Estimates for ideal, clean interfaces

formula & functional & remark & work of separation [J/m²] \\
\hline
film of ErMg(110) [Pm-3m] on NiB(111) [Cmcm] & estimated r2SCAN+rVV10 & - & 3.37 \\
R-3 CaSnO3(10-14) on Fm-3m Li2S(110) & estimated r2SCAN+rVV10 & - & 1.34 \\
P63/mcm Sc5Ge3(10-10) on Fm-3m Rb2SnCl6(110) & estimated r2SCAN+rVV10 & this method failed a lab check: work of separation & 2 \\
film of Ag$_3$Sn(021) [Pmmn] on Nb$_3$B$_2$(110) [P4/mbm] & estimated r2SCAN+rVV10 & - & 3.08 \\
Ni(001) on TiC(110) (rock salt structure) & estimated r2SCAN+rVV10 & this method has passed no lab check, and failed one on pairs that react & 4.98 \\
film of CaZnF$_4$(001) [I4$_1$/a] on Sr$_3$GeO(010) [Pnma] & estimated r2SCAN+rVV10 & - & 1.45 \\
film of Sr$_3$SnO(110) [Pm-3m] on LiI(110) [Fm-3m] & estimated r2SCAN+rVV10 & this method failed a lab check: work of separation & 0.59 \\
film of Sr$_3$Sn$_2$O$_7$(100) [Cmcm] on SnF$_4$(001) [I4/mmm] & estimated r2SCAN+rVV10 & - & 0.44 \\